Surrogate-model predictions

Compound; Symmetry; Case; Theory; Remark; Result
SiC; P63mc; vacancy-assisted Lu on C sites (with V_C) with charge +1, 4H; estimated HSE06; -; activation energy for migration 6.06 eV
α-Al2O3; -; Cl_O substitution paired with a Na_Al substitution; surrogate HSE06; shallow levels aren't counted; location of ε(+1/0) above the valence band edge 1.14 eV
zinc-blende ZnSe; -; single S atom replacing Se as a nearest neighbour of a single Zn vacancy; ML-estimated HSE06; shallow levels aren't counted; CBM-referenced depth of ε(0/-1) 1.72 eV
polar orthorhombic HfO2; Pca21; H at an interstitial site directly beside a single Li interstitial; surrogate HSE06; -; binding energy for E_F pinned at the host's own trapped hole's level -0.07 eV
GaP; F-43m; Si_i in the -2 charge state, zinc-blende; ML-predicted HSE06; -; energy barrier for diffusion (excluding formation) 1.09 eV
wurtzite ZnO; -; Ag atom occupying a Zn site paired with Te on the O site; ML-predicted HSE06; -; fixed-charge binding energy for Ag_Zn(+1) + Te_O(+2) → Ag_Zn–Te_O(+3) 1.38 eV
2H-MoS2; P63/mmc; As substituting for S and Nb occupying one Mo site on neighbouring sites; ML-estimated HSE06; -; binding energy of the -1 complex -0.07 eV
β-Ga2O3; C2/m; Ga interstitial in the first coordination shell of O at an interstitial site; surrogate HSE06; -; association energy for Ga_i(+3) + O_i(0) → Ga_i–O_i(+3) 0.46 eV
hexagonal GaN; -; Mg substituting for Ga paired with Na in place of one Ga atom; ML-estimated HSE06; -; complex binding energy with E_F at mid-gap -0.7 eV
tetragonal ZrO2; -; +4 state of C(i); surrogate HSE06; -; rate-limiting migration barrier 1.43 eV
wurtzite AlN; P63mc; complex of an extra O atom between lattice sites and a single B atom replacing Al at nearest-neighbour separation; ML-HSE06; shallow levels aren't counted; +1/0 level relative to the VBM 0.78 eV
tetragonal SrTiO3; I4/mcm; nearest-neighbour pair of Li at an interstitial site and Fe occupying one Ti site; ML-predicted HSE06; shallow levels aren't counted; transition level above valence band (+3/+2) 0.37 eV
2H-WSe2; -; one F atom in place of a host Se atom paired with a vacancy left by a missing W atom at nearest-neighbour distance; surrogate HSE06; shallow levels aren't counted; transition level above valence band (0/-1) 0.46 eV
SiGe, ordered as zinc blende (the real alloy is random); -; O substituting for Ge adjacent to a single As atom replacing Si; ML-predicted HSE06; -; reaction energy gain for As_Si(+1) + O_Ge(-1) → As_Si–O_Ge(0) 1.4 eV
bixbyite In2O3; -; single Y atom replacing In and the As-on-O substitution on neighbouring sites; surrogate HSE06; -; Fermi-level-dependent binding energy at the host's own trapped hole's level 0.13 eV
zinc-blende InP; F-43m; Zr at an In site beside substitutional Cl on the P sublattice; estimated HSE06; shallow levels aren't counted; +1/0 level relative to the VBM 1.35 eV